| crystal | space group | functional | minimum unscreened plasma energy over polarizations [eV] |
|---|---|---|---|
| hexagonal Mg2InC | #194 | ML-r2SCAN | 2.3 |
| CrRhZnGa | F-43m | ML-r2SCAN | 4.8 |
| SrAu6Bi2 | Immm | ML-r2SCAN | 3.8 |
| tetragonal La2PtZn7 | #115 | ML-r2SCAN | 3.2 |
| hexagonal La5Pb3I | #193 | ML-r2SCAN | 1.1 |
| trigonal ScSn5BiTe6 | #164 | ML-r2SCAN+rVV10 | 0.8 |
| cubic WRh7 | #225 | ML-r2SCAN | 6.2 |
| Sr8Fe3Cu2Pt | Cm | ML-r2SCAN | 1.4 |
| SrTi2Al8Au2 | P63/mmc | ML-r2SCAN | 2.3 |
| monoclinic CeTi3InGeN2 | #5 | ML-r2SCAN | 1.3 |
| tetragonal MgRh4Ni8 | #139 | ML-r2SCAN | 4.3 |
| LaMg2Al3Zn | I4/mmm | ML-r2SCAN | 3.1 |
| orthorhombic La4AgAl | #63 | ML-r2SCAN+rVV10 | 2.4 |
| orthorhombic SrPd5Ga2 | #71 | ML-r2SCAN | 3.7 |
| orthorhombic MgAg4Sr | #38 | ML-r2SCAN | 4.8 |
| NbSiRh | P63/mmc | ML-r2SCAN | 3.2 |